Estimated by a model fitted to DFT

* anatase TiO2, O substituting for Ti in the first coordination shell of Be occupying one Ti site: ML-HSE06 pair binding energy (Be_Ti(-2) + O_Ti(-2) → Be_Ti–O_Ti(-4)) 0.22 eV
* c-In2O3, Be substituting for In paired with a Si_O substitution: surrogate HSE06 binding energy (positive if they attract) (Be_In(-1) + Si_O(+6) → Be_In–Si_O(+5)) 4.43 eV
* 4H-SiC, complex of carbon replacing a silicon atom and ruthenium in place of one carbon atom: ML-predicted HSE06 (remark: shallow levels aren't counted) transition level above valence band (+2/+1) 1.63 eV
* wurtzite GaN, complex of tin substituting for gallium and a nitrogen interstitial: surrogate HSE06 complex binding energy for total charge +1 -0.13 eV
* monoclinic HfO2, 1NN complex of N on the O sublattice with Be substituting for Hf: estimated HSE06 Fermi-level-dependent binding energy at the host's own trapped hole's level 2.95 eV
* silicon, In on Si's site next to Pd on Si's site: estimated HSE06 fixed-charge binding energy (q = 0) 0.99 eV
* GeO2 (space group P42/mnm), -1 state of As atom at an interstitial site, rutile: surrogate r2SCAN migration barrier 0.94 eV
* α-quartz SiO2, Ba on Si's site next to a vacancy of Si: ML-predicted HSE06 (remark: shallow levels aren't counted) 0/-1 thermodynamic level (from VBM) 3 eV
* monoclinic ZrO2 (space group P21/c), P occupying one Zr site and a single H interstitial on neighbouring sites: ML-HSE06 binding energy (attraction positive) for P_Zr(+1) + H_i(-1) → P_Zr–H_i(0) 2.05 eV
* β-Ga2O3 (space group C2/m), vacant Ga site beside the Ga vacancy: ML-HSE06 binding energy of the neutral pair 1.65 eV
* α-Al2O3, first-neighbour pair formed by a single Fe atom replacing Al and Be at a site normally held by Al: ML-estimated HSE06 (remark: shallow levels aren't counted) transition level for +2/+1 relative to the VBM 0.39 eV
* β-Si3N4, Hf on Si's site next to P on Si's site: surrogate HSE06 complex binding energy for total charge -1 1.05 eV